Estimated by a model fitted to DFT

When a monoclinic BiO₂(111)/triclinic Mg₂V₂O₇(001) stack is calculated with ML-estimated r²SCAN+rVV10, the work of separation is 1.21 J/m².

When Pnnm OsP2(101) on C2/m Ga2O3(100) is calculated with ML-estimated r²SCAN+rVV10, the work of separation is 0.72 J/m².

When a cubic GaAs(110)/orthorhombic Pb₂OClF(010) stack is calculated with ML-estimated r²SCAN+rVV10, the work of separation is 0.55 J/m².

When a hexagonal TiSe(101̄0)/cubic Ca₃BiN(110) stack is calculated with ML-estimated r²SCAN+rVV10 (remark: this method failed a lab check: work of separation), the work of separation is 0.7 J/m².

When a tetragonal Mo₂B(211)/tetragonal Nb₅Te₄(110) stack is calculated with ML-estimated r²SCAN+rVV10, the work of separation is 2.14 J/m².

We ran ML-estimated r²SCAN+rVV10 on a cubic TaC(100)/rhombohedral Sr₂NBr(101̄1) stack (remark: this method failed a lab check: work of separation) and found that its work of separation is 0.64 J/m².

We ran ML-estimated r²SCAN+rVV10 on a hexagonal AuSn(101̄0)/tetragonal CoPt(001) stack and found that its work of separation is 2.73 J/m².

When F-43m TiCoSb(100) on I4/m Ba2CaWO6(110) is calculated with ML-estimated r²SCAN+rVV10, the work of separation is 1.67 J/m².